Formula; Symmetry; Functional; Elastic tensor component C12 [GPa]
La5Rh3Ir2; P2_1; ML-r²SCAN; 71
YZn; Pm-3m; ML-r²SCAN; 49
Au3Zn2Al; P-3m1; ML-r²SCAN; 122
Li7VF12; R-3; ML-r²SCAN; 33
Sc2AuPdC; P4/mmm; ML-r²SCAN; 80
C6H8AgN3O2; P2_1; ML-r²SCAN; 14
HfZnSi; I4/mmm; ML-r²SCAN; 119
BaIn3Ga2; R3m; ML-r²SCAN; 34
TeS2; P2_1; ML-r2SCAN+rVV10; 5
SrNiSiN; P4/nmm; ML-r²SCAN; 80
Mn4Co8Ca3Si; R-3m; ML-r²SCAN; 63
InPtF7; P2_1/c; ML-r²SCAN; 33